Estimated by a model fitted to DFT

When interstitial Ru (Ru_i) diffusion in ZrO2 (zirconia) (P21/c, no. 14) (monoclinic, net charge 0) is calculated with ML-HSE06, the migration barrier is 2.56 eV.
We ran ML-estimated HSE06 on interstitial C (C_i) diffusion in SiO2 (silica) (P3221, no. 154) (α-quartz, doubly negative) and found that its migration barrier is 2.18 eV.
When interstitial Sn (Sn_i) diffusion in Si2N2O (disilicon dinitride oxide) (Cmc21, no. 36) (orthorhombic, net charge 0) is calculated with ML-predicted HSE06, the migration barrier is 0.83 eV.
When Br migration by the vacancy mechanism in MgO (Fm-3m) (rock-salt, on O's site, paired with a vacancy of O, charge -1) is calculated with ML-estimated r²SCAN, the migration barrier is 4.9 eV.
We ran ML-predicted r²SCAN on F migration by the interstitial mechanism in TiO2 (I41/amd) (anatase, charge +1) and found that its migration barrier is 1.63 eV.
We ran ML-predicted HSE06 on La migration by the vacancy mechanism in SiC (P63mc) (4H, on Si's site, paired with a vacancy of Si, charge -2) and found that its migration barrier is 3.79 eV.
We ran ML-estimated r²SCAN on diffusion of the Se_N-v_N complex in BN (boron nitride) (P63/mmc, no. 194) (hexagonal, net charge 0) and found that its migration barrier is 5.93 eV.
We ran surrogate r²SCAN on interstitial Au (Au_i) diffusion in Al2O3 (alumina) (R-3c, no. 167) (corundum, doubly positive) and found that its migration barrier is 1.93 eV.
When diffusion of the C_O-v_O complex in HfO2 (hafnium oxide) (P21/c, no. 14) (monoclinic, doubly positive) is calculated with estimated r²SCAN, the migration barrier is 2.38 eV.
We ran ML-r²SCAN on diffusion of the Cd_In-v_In complex in InP (indium phosphide) (F-43m, no. 216) (zinc-blende, net charge -4) and found that its migration barrier is 1.81 eV.
When interstitial O (O_i) diffusion in GaN (gallium nitride) (P63mc, no. 186) (wurtzite, doubly negative) is calculated with ML-predicted r²SCAN, the migration barrier is 2.09 eV.
We ran ML-r²SCAN on interstitial H (H_i) diffusion in In2O3 (indium oxide) (Ia-3, no. 206) (bixbyite, singly negative) and found that its migration barrier is 1.33 eV.